Machine-learning estimates, not calculations

4H-SiC (space group P63mc), vacancy of Si next to interstitial K by estimated hybrid DFT (HSE06) (remark: shallow levels aren't counted) → (1-/2-) level relative to the valence band maximum 2.09 eV
alpha-alumina, defect pair of the chlorine interstitial and iron on the aluminum site by ML-predicted hybrid DFT (HSE06) → complex binding energy for neutral defects (energy cost of separating the pair) 0.94 eV
rutile SnO2 (space group P42/mnm), Zn on Sn's site next to interstitial Be by ML-predicted hybrid DFT (HSE06) → complex binding energy for neutral defects (energy cost of separating the pair) 6.14 eV
cubic cadmium telluride, defect pair of strontium on the cadmium site and arsenic on the tellurium site by ML-predicted hybrid DFT (HSE06) (remark: shallow levels aren't counted) → (1+/1-) level relative to the valence band maximum 0.27 eV
2H-MoS2 (space group P63/mmc), F on S's site next to Mg on Mo's site by ML-hybrid DFT (HSE06) → complex binding energy for neutral defects (energy cost of separating the pair) 2.15 eV
monoclinic zirconia (space group P2_1/c), defect pair of the manganese interstitial and strontium on the zirconium site by ML-predicted hybrid DFT (HSE06) → complex binding energy for (Sr_Zr-Mn_i)^2+ from Sr_Zr^2- + Mn_i^4+ (energy cost of separating the pair) 2.16 eV
C-type yttrium oxide, defect pair of the copper interstitial and nitrogen on the oxygen site by ML-estimated hybrid DFT (HSE06) (remark: shallow levels aren't counted) → (5+/4+) level relative to the valence band maximum 0.71 eV
cubic diamond (carbon), defect pair of the carbon self-interstitial and substitutional selenium by estimated hybrid DFT (HSE06) (remark: shallow levels aren't counted) → (2+/1+) level relative to the valence band maximum 0.54 eV
diamond-cubic silicon (space group Fd-3m), diffusion of silicon-site chromium via silicon vacancies, 1+ charge state by surrogate hybrid DFT (HSE06) → migration barrier 1.65 eV
zincblende gallium phosphide (space group F-43m), defect pair of germanium on the gallium site and beryllium on the gallium site by estimated hybrid DFT (HSE06) → complex binding energy for neutral defects (energy cost of separating the pair) 2.59 eV
bixbyite scandium oxide (space group Ia-3), diffusion of scandium-site niobium via scandium vacancies, 1- charge state by ML-DFT (r2SCAN) → migration barrier 3.15 eV
quartz (silica) (space group P3_221), defect pair of rhenium on the silicon site and magnesium on the silicon site by ML-estimated hybrid DFT (HSE06) → complex binding energy for Fermi level at the valence band maximum (energy cost of separating the pair) -0.05 eV
wurtzite aluminum nitride, defect pair of tantalum on the aluminum site and magnesium on the aluminum site by ML-predicted hybrid DFT (HSE06) (remark: shallow levels aren't counted) → (0/1-) level relative to the valence band maximum 4.91 eV
ordered crystalline IGZO (space group P2/m), diffusion of interstitial vanadium, 2+ charge state by surrogate hybrid DFT (HSE06) → migration barrier 1.13 eV
wurtzite gallium nitride, defect pair of titanium on the gallium site and scandium on the gallium site by ML-predicted hybrid DFT (HSE06) (remark: shallow levels aren't counted) → (1+/0) level relative to the valence band maximum 2.85 eV
orthorhombic yttrium fluoride (space group Pnma), diffusion of interstitial gold, 2+ charge state by surrogate DFT (r2SCAN) → migration barrier 1.69 eV
diamond-cubic germanium (space group Fd-3m), diffusion of germanium-site tantalum via germanium vacancies, 1- charge state by estimated DFT (r2SCAN) → migration barrier 1.76 eV
anatase titanium dioxide (space group I4_1/amd), defect pair of zinc on the titanium site and tellurium on the oxygen site by ML-hybrid DFT (HSE06) (remark: shallow levels aren't counted) → (2+/0) level relative to the valence band maximum 1.98 eV
zinc-blende GaSb (space group F-43m), Se on Sb's site next to Te on Sb's site by estimated hybrid DFT (HSE06) → complex binding energy for neutral defects (energy cost of separating the pair) 0.05 eV
CuAu-I ordered InGaAs2 (space group P-4m2), Li on Ga's site next to P on As's site, an ordered alloy by ML-hybrid DFT (HSE06) (remark: shallow levels aren't counted) → (1-/2-) level relative to the valence band maximum 0.34 eV
HZO (HfZrO4) (space group Pc), defect pair of iron on the hafnium site and beryllium on the zirconium site, an ordered alloy by surrogate hybrid DFT (HSE06) → complex binding energy for (Be_Zr-Fe_Hf)^2+ from Be_Zr^1+ + Fe_Hf^1+ (energy cost of separating the pair) 0.61 eV
ceria (CeO2) (space group Fm-3m), Fe on Ce's site next to Sr on Ce's site by surrogate hybrid DFT (HSE06) (remark: shallow levels aren't counted) → (0/1-) level's depth below the conduction band minimum 2.54 eV
monoclinic HfO2 (space group P21/c), Ti on Hf's site next to interstitial Fe by ML-hybrid DFT (HSE06) → complex binding energy for Fermi level in the middle of the gap (energy cost of separating the pair) 0.34 eV
zincblende aluminum arsenide (space group F-43m), diffusion of interstitial gallium, 1+ charge state by ML-hybrid DFT (HSE06) → migration barrier 1.22 eV